Rough figures, taken from calculations and perturbed at random

wurtzite gallium nitride, Sc-on-Ga substitution neighboring a Fe-on-Ga substitution (Sc<sub>Ga</sub>–Fe<sub>Ga</sub>) | approximate hybrid DFT (HSE06) | binding energy (positive if they attract) (between neutral defects) 0.5 eV
monoclinic hafnium oxide, N-on-O substitution neighboring a Ba-on-Hf substitution (N<sub>O</sub>–Ba<sub>Hf</sub>) | approximate hybrid DFT (HSE06) | binding energy (positive if they attract) (Fermi level at the conduction band's bottom) -1.05 eV
diamond cubic Si (Fd-3m), B on Si's site next to interstitial Fe | approximate hybrid DFT (HSE06) | binding energy (positive if they attract) (B_Si(-1) + Fe_i(+1) → B_Si–Fe_i(0)) 0.65 eV
4H-SiC (P63mc), S on C's site next to S on C's site | approximate hybrid DFT (HSE06) | binding energy (positive if they attract) (S_C(0) + S_C(0) → S_C–S_C(0)) -0.08 eV
α-quartz silica, O self-interstitial neighboring a C-on-Si substitution (O<sub>i</sub>–C<sub>Si</sub>) | approximate hybrid DFT (HSE06) (remark: the host may rearrange around C_Si–O_i(+2)) | binding energy (positive if they attract) (Fermi level at the valence band's top) 1.32 eV
theta-alumina, O-site vacancy neighboring a Ga-on-Al substitution (V<sub>O</sub>–Ga<sub>Al</sub>) | approximate hybrid DFT (HSE06) | binding energy (positive if they attract) (Fermi level at the conduction band's bottom) 1.72 eV
HZO (HfZrO<sub>4</sub>) (#7), N-on-O substitution neighboring a C-on-O substitution (N<sub>O</sub>–C<sub>O</sub>), chemically ordered alloy | approximate hybrid DFT (HSE06) (remark: the host may rearrange around C_O–N_O(+7); C_O–N_O(+7) may not be converged; the host may rearrange around C_O(+6); C_O(+6) may not be converged; the host may rearrange around N_O(+7); N_O(+7) may not be converged; a level of C_O–N_O may be missing) | binding energy (positive if they attract) (Fermi level at the host's own trapped hole's level) -4.3 eV
BN (F-43m), Mg on B's site next to Mg on B's site | approximate hybrid DFT (HSE06) | binding energy (positive if they attract) (between neutral defects) 1.08 eV
monoclinic ZrO2 (P21/c), Ta on Zr's site next to interstitial H | approximate hybrid DFT (HSE06) | binding energy (positive if they attract) (Ta_Zr(0) + H_i(-1) → Ta_Zr–H_i(-1)) 0.1 eV
wurtzite zinc oxide (#186), Zn-site vacancy neighboring a Sn-on-Zn substitution (V<sub>Zn</sub>–Sn<sub>Zn</sub>) | approximate hybrid DFT (HSE06) | binding energy (positive if they attract) (Fermi level at the conduction band's bottom) 1.88 eV
β-Ga2O3 (C2/m), Mg on Ga's site next to interstitial H | approximate hybrid DFT (HSE06) | binding energy (positive if they attract) (Mg_Ga(-1) + H_i(+1) → Mg_Ga–H_i(0)) 0.39 eV
zinc-blende SiGe (F-43m), vacancy of Ge next to interstitial H, an ordered alloy | approximate hybrid DFT (HSE06) (remark: v_Ge–H_i(0) can rearrange into a lower defect; v_Ge(0) can rearrange into a lower defect) | binding energy (positive if they attract) (Fermi level at the valence band's top) 1.49 eV
rhombohedral perovskite lanthanum aluminate, Sr-on-La substitution neighboring a N-on-O substitution (Sr<sub>La</sub>–N<sub>O</sub>) | approximate hybrid DFT (HSE06) | binding energy (positive if they attract) (Fermi level at mid-gap) -0.37 eV
magnesium oxide (MgO) (#225), Sc-on-Mg substitution neighboring a N-on-O substitution (Sc<sub>Mg</sub>–N<sub>O</sub>) | approximate hybrid DFT (HSE06) | binding energy (positive if they attract) (Fermi level at the conduction band's bottom) 0.58 eV
hexagonal lanthanum oxide (#164), Sr-on-La substitution neighboring a Sr-on-La substitution (Sr<sub>La</sub>–Sr<sub>La</sub>) | approximate hybrid DFT (HSE06) (remark: the host may rearrange around Sr_La–Sr_La(+1); a lower state of Sr_La–Sr_La(+1) may be missing; the host may rearrange around Sr_La(+1)) | binding energy (positive if they attract) (Sr_La(0) + Sr_La(+1) → Sr_La–Sr_La(+1)) 1.4 eV
hafnon (hafnium silicate), La-on-Hf substitution neighboring a B-on-Si substitution (La<sub>Hf</sub>–B<sub>Si</sub>) | approximate hybrid DFT (HSE06) | binding energy (positive if they attract) (Fermi level at mid-gap) -0.05 eV
ZB gallium arsenide, Te-on-As substitution neighboring a Mg-on-Ga substitution (Te<sub>As</sub>–Mg<sub>Ga</sub>) | approximate hybrid DFT (HSE06) | binding energy (positive if they attract) (Mg_Ga(-1) + Te_As(+1) → Mg_Ga–Te_As(0)) 0.42 eV